# Approximate values from a learned model for possibly hypothetical materials

formula & symmetry & case & method & result \\
\hline
Cu3Ca3W2O12 & I213 & - & ML-DFT (r2SCAN) & m$_h$* 15.8 m₀ \\
orthorhombic Ir1 O7 Y3 & Cmcm, No. 63 & - & ML-DFT (r2SCAN) & m$_h$* 3.6 m₀ \\
K15Ga3Ge6P4Ru & P21/m & - & ML-DFT (r2SCAN) & m$_h$* 3.6 m₀ \\
trigonal O6 Ti2 W1 & P$\bar{3}$1m, No. 162 & - & ML-r2SCAN+U & m$_h$* 1.59 m₀ \\
orthorhombic Ba5 N4 & Cmce, No. 64 & - & ML-r2SCAN+rVV10 & m$_h$* 1.53 m₀ \\
trigonal SrTe$_2$·6H$_2$O & P321, No. 150 & - & ML-r2SCAN+rVV10 & m$_h$* 1.44 m₀ \\
monoclinic Ag1 Cd2 La1 Mg3 Te11 & P2$_1$/m, No. 11 & carriers: holes & ML-HSE06 with spin-orbit coupling where it matters, averaged at 300 K, over all directions & average hole effective mass (HSE06) 0.48 m₀ \\
tetragonal As1 Mg1 Na1 & P4/nmm, No. 129 & - & ML-DFT (r2SCAN) & m$_h$* 0.73 m₀ \\
Cs2Ag2SrBr6 & C2/m & - & ML-r2SCAN+rVV10 & m$_h$* 1.79 m₀ \\
InIr3Br9F3 & Fd-3m & - & ML-DFT (r2SCAN) & m$_h$* 5.1 m₀ \\
orthorhombic Br4 Fr1 K3 & Amm2, No. 38 & - & ML-r2SCAN+rVV10 & m$_h$* 2.61 m₀ \\
SnTaF7 & P21/m & - & ML-r2SCAN+rVV10 & m$_h$* 3.3 m₀ \\
monoclinic Hf1 Na2 Ni1 O4 & P2/c, No. 13 & - & ML-r2SCAN+U & m$_h$* 4.6 m₀ \\
monoclinic Br8 Li1 Mg3 & C2/m, No. 12 & - & ML-r2SCAN+rVV10 & m$_h$* 2.70 m₀ \\
orthorhombic ordered Ta$_{0.75}$Nb$_{0.25}$NO & Pca2$_1$, No. 29 & - & ML-DFT (r2SCAN) & m$_h$* 1.65 m₀ \\
orthorhombic Br4 Cs2 Cu1 & Pnma, No. 62 & - & ML-r2SCAN+U+rVV10 & m$_h$* 3.18 m₀ \\